Estimates for ideal, clean interfaces

At the ML-r2SCAN+rVV10 level, Nb5Si3 (110) (I4/mcm) on HoS (100) (Fm-3m) shows a work of separation of 2.2 J m⁻². At the ML-r2SCAN+rVV10 level, LiTl (100) (Pm-3m) on Co2FeAl (111) (Fm-3m) shows a work of separation of 2.5 J m⁻². According to ML-r2SCAN+rVV10, Pt (111) (Fm-3m) on CdSe (110) (F-43m) (remark: this method failed a lab check: work of separation) has a work of separation of 1.7 J m⁻². According to ML-r2SCAN+rVV10, BaCu2Se2 (100) (Pnma) on KNdS2 (0001) (R-3m) has a work of separation of 0.9 J m⁻².